* CdSiNP in Cc, N on Si's site: ML-HSE06 hybrid DFT (remark: further charges may be stable) (1-/0) defect level below the bottom of the conduction band 0.83 eV
* Cu2CdSiTe2Se2 in Fmm2, N on Se's site: ML-HSE06 hybrid DFT (remark: further charges may be stable) (1-/0) defect level below the bottom of the conduction band 1.13 eV
* ordered In0.25Al0.75P in P-43m, No. 215, magnesium-on-indium substitution: ML-HSE06 hybrid DFT (remark: further charges may be stable) (1-/0) defect level below the bottom of the conduction band 2.29 eV
* Sn3GeO5 in P21, O vacancy: ML-r2SCAN with HSE06 band edges (remark: further charges may be stable) (1-/0) defect level below the bottom of the conduction band 0.66 eV
* gallium(III) arsenide in F-43m, No. 216, titanium-on-gallium substitution: ML-HSE06 hybrid DFT (remark: further charges may be stable) (1-/0) defect level below the bottom of the conduction band 0.13 eV
* ordered ZnTe0.5Se0.5 in P-1, No. 2, fluorine-on-tellurium substitution: ML-r2SCAN+rVV10 with HSE06 band edges (remark: further charges may be stable) (1-/0) defect level below the bottom of the conduction band 0.77 eV
* SnPtO4 in F-43m, No. 216, tin-on-platinum antisite defect: ML-r2SCAN with HSE06 band edges (remark: further charges may be stable) (1-/0) defect level below the bottom of the conduction band 0.13 eV
* SrMgGe in Pnma, No. 62, lithium-on-magnesium substitution: ML-r2SCAN with HSE06 band edges (remark: further charges may be stable) (1-/0) defect level below the bottom of the conduction band 0.36 eV
* Al2GeSe in I-42d, No. 122, magnesium-on-aluminum substitution: ML-HSE06 hybrid DFT (remark: further charges may be stable) (1-/0) defect level below the bottom of the conduction band 1.10 eV
* Ca3AlN3 in P21/c, C on N's site: ML-HSE06 hybrid DFT (remark: further charges may be stable) (1-/0) defect level below the bottom of the conduction band 1.99 eV
* CsCaPSe4 in P2_1/m, No. 11, selenium-on-cesium antisite defect: ML-r2SCAN+rVV10 with HSE06 band edges (remark: further charges may be stable) (1-/0) defect level below the bottom of the conduction band 1.61 eV
* Ti2Rh2MgSb in I-42d, No. 122, magnesium vacancy defect: ML-HSE06 hybrid DFT (remark: further charges may be stable) (1-/0) defect level below the bottom of the conduction band 1.01 eV
* HgCd2Te2Se in Cmc2_1, No. 36, nitrogen-on-tellurium substitution: ML-r2SCAN+rVV10 with HSE06 band edges (remark: further charges may be stable) (1-/0) defect level below the bottom of the conduction band 0.99 eV
* Zn2Ge2AsP3 in C2, Ga on Ge's site: ML-r2SCAN with HSE06 band edges (remark: further charges may be stable) (1-/0) defect level below the bottom of the conduction band 1.76 eV
* Lu2O2(O2) in C2/m, C on O's site: ML-HSE06 hybrid DFT (remark: further charges may be stable) (1-/0) defect level below the bottom of the conduction band 2.20 eV
* hexagonal monocalcium aluminate, titanium-on-aluminum substitution: ML-r2SCAN with HSE06 band edges (remark: further charges may be stable) (1-/0) defect level below the bottom of the conduction band 0.18 eV